A fitted model's guesses

At the ML-DFT-r2SCAN level, the (11-20) surface of Sr5V2O10 in P63mc (from the bulk band edges) shows an ionisation energy of 3.7 eV. According to ML-r2SCAN with HSE06 band edges, the RhPb/β-Ga$_{2}$O$_{3}$(100) interface (remark: this method failed a lab check) has a Schottky barrier Φ$_{n}$ of 0.4 eV.